Estimates for ideal, clean interfaces

ML-r2SCAN+rVV10 gives Al3Sc(111) deposited on wurtzite-structured ZnO(10−10) (remark: this method failed a lab check: a work of adhesion's change between two substrates) a W_sep of 1.97 J/m^2.